Within ML-r2SCAN, orthorhombic Be9C3N2 (Immm, No. 71) is found to have an electron band mass of 0.41 m0.
triclinic PbLa2O4 (P1, No. 1) was studied in ML-r2SCAN, where its electron band mass equals 1.09 m0.
Within ML-r2SCAN, Na2Co(SeO4)2 (P-1) is found to have an electron band mass of 0.61 m0.
orthorhombic NiAlF5 (Immm, No. 71) was studied in ML-r2SCAN+U, where its electron band mass equals 15.7 m0.
Within ML-r2SCAN+rVV10, triclinic Re10H6CrO5 (P-1, No. 2) is found to have an electron band mass of 3.2 m0.
Hf3Sc8Sn4O23 (P2/c) was studied in ML-r2SCAN+rVV10, where its electron band mass equals 1.87 m0.
CsCuCl2 (R-3m) was studied in ML-r2SCAN+rVV10, where its electron band mass equals 0.64 m0.
Within ML-r2SCAN+U, tetragonal Rb3MnBr5 (I4/mcm, No. 140) is found to have an electron band mass of 5.0 m0.
Within ML-r2SCAN+rVV10, monoclinic KNaTl2I4 (P2/m, No. 10) is found to have an electron band mass of 0.43 m0.
Within ML-r2SCAN+rVV10, triclinic C15H12F2O2 (P-1, No. 2) is found to have an electron band mass of 7.6 m0.
Within ML-r2SCAN, orthorhombic Cs2BeH4 (Pnma, No. 62) is found to have an electron band mass of 0.97 m0.
Within ML-r2SCAN+U, CsLaNiO3 (P2) is found to have an electron band mass of 6.1 m0.
Within ML-r2SCAN+rVV10, orthorhombic Al4SnTe7 (Cmc21, No. 36) is found to have an electron band mass of 0.60 m0.
Within ML-r2SCAN, tetragonal Rb2Na4Be2O5 (P42/mnm, No. 136) is found to have an electron band mass of 0.45 m0.
YAuO2 (P-1) was studied in ML-r2SCAN, where its electron band mass equals 0.61 m0.
orthorhombic OsOBr2 (Immm, No. 71) was studied in ML-r2SCAN+rVV10, where its electron band mass equals 0.31 m0.
Within ML-r2SCAN, KLiHfF6 (P-31c) is found to have an electron band mass of 0.77 m0.
Within ML-r2SCAN+rVV10, orthorhombic Sr2PaS4 (Pbam, No. 55) is found to have an electron band mass of 3.3 m0.
monoclinic Ba2ZnP3 (P21/c, No. 14) was studied in ML-r2SCAN+rVV10, where its electron band mass equals 0.70 m0.
Within ML-r2SCAN, rhombohedral BaPdF6 (R-3, No. 148) is found to have an electron band mass of 5.3 m0.
orthorhombic BaTm2NiO5 (Pnma, No. 62) was studied in ML-r2SCAN+U, where its electron band mass equals 3.1 m0.
monoclinic AlSbSe4 (C2/c, No. 15) was studied in ML-r2SCAN+rVV10, where its electron band mass equals 0.66 m0.
Within ML-r2SCAN+rVV10, monoclinic Cs2CaUSe4 (P2/m, No. 10) is found to have an electron band mass of 3.3 m0.
CH6LiN5O5 (P21/c) was studied in ML-r2SCAN+rVV10, where its electron band mass equals 12.7 m0.
Cs3V2MoO9 (Pmm2) was studied in ML-r2SCAN+U, where its electron band mass equals 9.3 m0.
Within ML-r2SCAN+rVV10, triclinic C12H12Cl2Zr2O4S (P-1, No. 2) is found to have an electron band mass of 11.1 m0.
MgTi4N6 (Cmcm) was studied in ML-r2SCAN, where its electron band mass equals 0.96 m0.
Within ML-r2SCAN, trigonal RaGa2Pb2O8 (P-3, No. 147) is found to have an electron band mass of 0.43 m0.
triclinic Sr5Ca3Mn3Ti5O24 (P1, No. 1) was studied in ML-r2SCAN+U, where its electron band mass equals 0.56 m0.
monoclinic Cs2UO2Se2 (C2/m, No. 12) was studied in ML-r2SCAN, where its electron band mass equals 11.9 m0.
Within ML-r2SCAN, monoclinic Cr3Ag3Sn3Se4S8 (C2/c, No. 15) is found to have an electron band mass of 0.48 m0.
Within ML-r2SCAN+rVV10, triclinic Cs3Ba2Sb3Cl10 (P1, No. 1) is found to have an electron band mass of 0.93 m0.